Estimates, from a fitted model

ML-estimated band-gap energy [eV]:
Al$_{3}$SbAs$_{2}$ (#216), 1.75
Cs$_{2}$TaCuSe$_{4}$, 2.35
S$_{0.4}$Se$_{0.6}$, 2.08
Al$_{2}$Te$_{2}$Se, 2.33
InBi$_{2}$Se$_{4}$Cl, 1.12
Mg$_{0.95}$Fe$_{0.05}$CO$_{3}$ (#167), 4.35
ZnYSi$_{4}$N$_{6.44}$P$_{0.56}$, 4.13
ZnCoSi$_{2}$N$_{4}$, 3.23
Ga$_{1.96}$Sn$_{0.04}$O$_{3}$, 4.95
ZnSe$_{0.6}$Te$_{0.4}$Bi$_{0.01}$, 2.13
KSb(SP$_{4}$)$_{2}$, 1.68
Cu2BiP2S7, 1.62
BeSnP$_{2}$, 1.63
K2TiRb2S4 (P42/mcm), 2.97
Yb$_{3}$S$_{3}$N, 1.92
Cs2PbBr5.6Cl0.4, 2.20
NaGaS$_{1.6}$Se$_{0.4}$, 3.22
K2Nd3Fe3Sn2O12, 1.84
Cd$_{3}$PSe$_{4}$I, 2.33
Pr$_{0.16}$Nd$_{1.84}$Hf$_{2}$O$_{7}$, 5.04
Rb$_{2}$CaTa$_{2}$O$_{7}$, 4.01
Ba$_{7}$Eu$_{2}$Ge$_{3}$Se$_{16}$, 1.72
AlTlS$_{2}$, 2.74
TlAsSe₃, 1.33